Machine-learning estimates for materials that may not exist.

| formula | space group | method | result |
|---|---|---|---|
| La6Nd9Ta2Ru3O35 | No. 8 | ML-HSE06 | ε_∞ 4.7 |
| Li2HgSiTeS3 | No. 8 | ML-r2SCAN | r2SCAN high-frequency relative permittivity 5.8 |
| YAlTe3 | No. 36 | ML-HSE06 | ε_∞ 7.0 |
| Rb9Ti2O9 | No. 2 | ML-HSE06 | ε_∞ 2.7 |
| KGeN | No. 186 | ML-r2SCAN | r2SCAN high-frequency relative permittivity 6.1 |
| LiVO2F2 | P21/c | ML-HSE06 | ε_∞ 3.3 |
| Na2NbGaSi2O9 | Pnma | ML-r²SCANh | ε_∞ 3.0 |
| NaLuTi2O6 | No. 26 | ML-HSE06 | ε_∞ 4.8 |
| MnCo4CuO6 | No. 160 | ML-HSE06 | ε_∞ 5.4 |
| Fr2Si4O9 | No. 176 | ML-PBE0 | ε_∞ 2.8 |
| Ca2HgZnS4 | I-4 | ML-r2SCAN | ε_∞ 4.8 |
| FeBrCl | No. 4 | ML-HSE06 | ε_∞ 3.6 |
| Mg3InPTe3 | R3m | ML-r2SCAN | r2SCAN high-frequency relative permittivity 6.3 |
| LiZnP | F-43m | ML-r2SCAN | ε_∞ 9 |
| Cd3NiTe4 | No. 156 | ML-HSE06 | ε_∞ 7.9 |
| CsCdF3 | I41/acd | ML-r2SCAN | r2SCAN high-frequency relative permittivity 2.5 |
| Sc3Ga3BiAuS12 | No. 4 | ML-HSE06 | ε_∞ 7.1 |
| NaH4F5 | No. 88 | ML-HSE06 | ε_∞ 1.9 |
| Sn(OH)Br | No. 2 | ML-r2SCAN | r2SCAN high-frequency relative permittivity 4.7 |
| Al2GaSbN4 | No. 7 | ML-r2SCAN | r2SCAN high-frequency relative permittivity 5.8 |
| YMn2Sb2O10 | No. 97 | ML-HSE06 | ε_∞ 4.7 |
| Rb4CuSi2O7 | No. 2 | ML-HSE06 | ε_∞ 2.5 |
| Sr2Mo3S2O13 | No. 2 | ML-HSE06 | ε_∞ 3.7 |
| Ba3Sb2O8 | No. 166 | ML-r²SCANh | ε_∞ 3.3 |
| Sr3CaY2Ag2F16 | No. 13 | ML-r2SCAN | ε_∞ 2.4 |
| LiHf3O3N3H3Cl | No. 160 | ML-HSE06 | ε_∞ 3.9 |
| Al2SnTe | No. 122 | ML-HSE06 | ε_∞ 11 |
| Ho2SeS2 | No. 71 | ML-r2SCAN | ε_∞ 5.7 |
| KRb7Th4Te12 | No. 167 | ML-r²SCAN and r²SCAN+rVV10 | ε_∞ 5.5 |
| Ca2Zn2CdTe2Se3 | No. 146 | ML-r²SCAN and r²SCAN+rVV10 | ε_∞ 5.7 |
| Mo2O4(As2O7) | Pnma | ML-r²SCAN+U | ε_∞ 3.6 |
| TaSbSe4 | No. 52 | ML-r2SCAN | r2SCAN high-frequency relative permittivity 13 |